Estimates for ideal, clean interfaces

| crystal | method | remark | work of separation [J/m²] |
|---|---|---|---|
| P6₃/mmc Ti₂InN(0001)/Pbcn bismuth vanadate (010) junction | ML-r2SCAN+rVV10 | this method failed a lab check: work of separation | 3.91 |
| Pm-3m scandium trialuminide (111)/P6₃/mmc sodium arsenide (10-10) junction | ML-r2SCAN+rVV10 | this method failed a lab check: work of separation | 0.71 |
| P4/nmm barium hydride iodide (001)/I4/mmm Rb₂HgO₂(001) junction | ML-r2SCAN+rVV10 | - | 0.15 |
| P4/mmm CuAu(001)/P2₁/c molybdenum dioxide (100) junction | ML-r2SCAN+rVV10 | - | 1.89 |
| Fm-3m lanthanum antimonide (100)/Fm-3m gold(111) junction | ML-r2SCAN+rVV10 | - | 1.56 |
| Pmn2₁ copper selenophosphate (010)/Pna2₁ zinc chloride (100) junction | ML-r2SCAN+rVV10 | - | 0.62 |
| I4₁/amd BaCu₂O₂(001)/Pnma strontium zirconate (010) junction | ML-r2SCAN+rVV10 | - | 2.41 |
| Fm-3m copper(110)/Fm-3m platinum(110) junction | ML-r2SCAN+rVV10 | - | 4.03 |
| P63/mmc InSe(0001) on P-3m1 SrMg2N2(10-11) | ML-r2SCAN+rVV10 | - | 0.42 |
| P6₃/mmc chromium aluminum carbide (0001)/P6₃/mmc zirconium(10-11) junction | ML-r2SCAN+rVV10 | - | 4.37 |
| P6/mmm YCu₅(11-21)/I4/mmm hafnium dihydride (101) junction | ML-r2SCAN+rVV10 | - | 2.3 |
| Fm-3m niobium nitride (100)/Pm-3m niobium monoxide (100) junction | ML-r2SCAN+rVV10 | - | 4.2 |
| Fm-3m aluminum(111)/P4₂/mnm magnesium bismuthate (101) junction | ML-r2SCAN+rVV10 | this method failed a lab check: work of separation | 8.43 |
| strontium(111)/silicon carbide (11−20) (4H structure) interface | ML-r2SCAN+rVV10 | this method failed its lab check | 2.12 |
| R-3m PdCoO₂(01-15)/P6₃/mmc cobalt(0001) junction | ML-r2SCAN+rVV10 | - | 2.37 |
| platinum(111)/zirconium carbide (110) (rock salt type) interface | ML-r2SCAN+rVV10 | this method has passed no lab check, and failed one on pairs that react | 4.92 |
| Fm-3m hafnium dodecaboride (100)/Pna2₁ cadmium diphosphide (100) junction | ML-r2SCAN+rVV10 | this method failed a lab check: work of separation | 1.78 |
| P31c silicon nitride (10-10)/C2/c SrGa₄O₇(001) junction | ML-r2SCAN+rVV10 | - | 2.16 |
| Cmcm vanadium monoboride (010)/Im-3m molybdenum(110) junction | ML-r2SCAN+rVV10 | - | 6.05 |
| Fm-3m magnesium oxide (100)/I-4 zinc indium selenide (100) junction | ML-r2SCAN+rVV10 | - | 0.19 |
| Pm-3m LaCd(110)/P-42₁c Pd₄Se(110) junction | ML-r2SCAN+rVV10 | - | 3.59 |
| P-3m1 discandium carbide (01-11)/R-3 antimony triiodide (0001) junction | ML-r2SCAN+rVV10 | this method failed a lab check: work of separation | 1.53 |
| Pm-3m SmRh(100)/Fd-3m YPt₂(100) junction | ML-r2SCAN+rVV10 | - | 3.83 |
| Fm-3m praseodymium dihydride (110)/P4/nmm BaZrN₂(001) junction | ML-r2SCAN+rVV10 | this method failed a lab check: work of separation | 0.76 |